Estimated by a model fitted to DFT

We ran ML-HSE06 on a single Bi atom replacing Si next to the K_i defect in c-Si and found that its association energy for Bi_Si(0) + K_i(+1) + e⁻ → Bi_Si–K_i(0) is 0.11 eV.
When the N_Si substitutional defect immediately neighbouring an extra O atom between lattice sites in SiGe, ordered as zinc blende (the real alloy is random) is calculated with ML-HSE06, the complex binding energy with E_F at mid-gap is 0.68 eV.
When a V_Cd vacancy next to interstitial N in zinc-blende CdTe [F-43m] is calculated with estimated HSE06, the binding energy (positive if they attract) (v_Cd(0) + N_i(+1) → v_Cd–N_i(+1)) is 1.14 eV.
We ran ML-estimated HSE06 on the Al_Hf-V_Hf pair in monoclinic HfO2 and found that its binding energy of the -1 complex is 0.77 eV.
We ran surrogate HSE06 on Ga substituting for Ge paired with Sb in place of one Ge atom in diamond-cubic Ge [Fd-3m] and found that its binding energy of the 0 complex is 0.44 eV.
When the I_Si-Ti_Si pair in 4H-SiC is calculated with ML-estimated HSE06, the binding energy (Fermi level at mid-gap) is 0.31 eV.
When Ge on the Sn sublattice with one Sr atom in place of a host Sn atom as its nearest neighbour in tetragonal SnO is calculated with ML-estimated HSE06, the fixed-charge binding energy for Ge_Sn(0) + Sr_Sn(0) → Ge_Sn–Sr_Sn(0) is 0.1 eV.
We ran surrogate HSE06 on a complex of the P-on-Al substitution and the Si-on-Al substitution at nearest-neighbour separation in wurtzite AlN and found that its complex binding energy with E_F at the valence band's top is -1.13 eV.
When substitutional Cl on the O site immediately neighbouring one Li atom in an interstitial position in cubic In2O3 is calculated with estimated HSE06, the binding energy for E_F pinned at mid-gap is -0.29 eV.
We ran ML-estimated HSE06 on one C atom in place of a host O atom and a single Cd atom replacing Be on neighbouring sites in wurtzite BeO [P63mc] and found that its complex binding energy, C_O(-2) + Cd_Be(-2) → C_O–Cd_Be(-4) is -0.83 eV.
We ran ML-HSE06 on B substituting for Zr next to F replacing an O atom in monoclinic ZrO2 and found that its binding energy (positive if they attract) (B_Zr(-2) + F_O(0) → B_Zr–F_O(-2)) is 1.03 eV.
We ran ML-predicted HSE06 on Mg on Zn's site next to P on O's site in wurtzite ZnO and found that its stabilization energy of the pair in Mg_Zn(0) + P_O(0) → Mg_Zn–P_O(0) is -0.2 eV.
We ran ML-predicted HSE06 on a single Ta atom replacing Al and the Ca-on-Al substitution side by side in alpha-Al2O3 and found that its energy released by the reaction Ca_Al(0) + Ta_Al(+2) → Ca_Al–Ta_Al(+2) is 0.47 eV.
When the Mg_Si-O_N pair in orthorhombic Si2N2O is calculated with surrogate HSE06, the fixed-charge binding energy (q = -1) is 3.07 eV.
We ran ML-HSE06 on a Cu_i interstitial beside As replacing a Cu atom in cuprite Cu2O and found that its binding energy (positive if they attract) (As_Cu(0) + Cu_i(0) → As_Cu–Cu_i(0)) is 0.99 eV.
We ran ML-HSE06 on La at an Y site next to a missing Y atom in cubic Y2O3 and found that its binding energy (positive if they attract) (Fermi level at the conduction band's bottom) is 0.08 eV.
We ran ML-estimated HSE06 on the nearest-neighbour configuration of a single Hf atom replacing Ga and Hf substituting for Ga in β-Ga2O3 and found that its binding energy (positive if they attract) (Hf_Ga(+1) + Hf_Ga(+1) → Hf_Ga–Hf_Ga(+2)) is -0.32 eV.
When the Cl_O-V_O pair in rutile TiO2 is calculated with ML-predicted HSE06, the fixed-charge binding energy (q = +1) is 0.02 eV.
We ran ML-HSE06 on the first-neighbour pair formed by Ga substituting for P and O on the P sublattice in zinc-blende GaP [F-43m] and found that its defect-pair binding energy for Ga_P(+1) + O_P(+1) → Ga_P–O_P(+2) is 0.08 eV.
We ran surrogate HSE06 on silicon in place of one boron atom next to tin substituting for boron in BN [F-43m] and found that its energy gain upon Si_B(0) + Sn_B(-1) → Si_B–Sn_B(-1) is 1.27 eV.
When the Ta_Ga-W_Ga complex in wurtzite GaN [P63mc] is calculated with estimated HSE06, the pair binding energy at total charge +4 is -1.62 eV.
When a single Mg atom replacing Hf directly beside Be occupying one Zr site in HfZrO4 [Pc] (an ordered alloy) is calculated with ML-predicted HSE06, the binding energy (positive if they attract) (Be_Zr(0) + Mg_Hf(-2) → Be_Zr–Mg_Hf(-2)) is 0.93 eV.
We ran ML-HSE06 on the N_C-Fe_i pair in diamond (C) and found that its complex binding energy for total charge +2 is -0.47 eV.
When Ca on the Si sublattice next to a single Fe interstitial in alpha-quartz SiO2 [P3221] is calculated with ML-HSE06, the complex binding energy with E_F at mid-gap is 3.02 eV.
When N on O's site next to interstitial F in bixbyite Sc2O3 is calculated with ML-predicted HSE06, the binding energy (attraction positive) for N_O(+2) + F_i(-1) → N_O–F_i(+1) is 1.59 eV.
We ran ML-predicted HSE06 on the nearest-neighbour configuration of Ni at an interstitial site and the V_Ga defect in zinc-blende GaSb and found that its reaction energy gain for v_Ga(-2) + Ni_i(0) → v_Ga–Ni_i(-2) is 0.54 eV.
When the F_P-F_P complex in zinc-blende InP is calculated with estimated HSE06, the energy gain upon F_P(0) + F_P(+1) → F_P–F_P(+1) is 1.06 eV.
When the Be_Mg-Ga_Mg complex in MgO [Fm-3m] is calculated with surrogate HSE06, the defect-pair binding energy for Be_Mg(0) + Ga_Mg(+1) → Be_Mg–Ga_Mg(+1) is 0.21 eV.
We ran ML-predicted HSE06 on Y in place of one Hf atom beside substitutional Ba on the Hf sublattice in HfSiO4 [I41/amd] and found that its charge-conserving binding energy for Ba_Hf(-2) + Y_Hf(-1) → Ba_Hf–Y_Hf(-3) is -0.61 eV.
We ran estimated HSE06 on an O_i interstitial beside phosphorus replacing a sulfur atom in 2H-MoS2 and found that its binding energy of the complex formed via P_S(-1) + O_i(0) + 2 h⁺ → P_S–O_i(+1) is 0.5 eV.
When a complex of W occupying one Sn site and the Ta_Sn substitutional defect at nearest-neighbour separation in rutile SnO2 is calculated with ML-estimated HSE06, the binding energy when E_F lies at mid-gap is -0.53 eV.
When a complex of a single Cl atom replacing As and N at a site normally held by As at nearest-neighbour separation in zinc-blende GaAs [F-43m] is calculated with surrogate HSE06, the binding energy (positive if they attract) (Cl_As(+1) + N_As(0) → Cl_As–N_As(+1)) is 0.26 eV.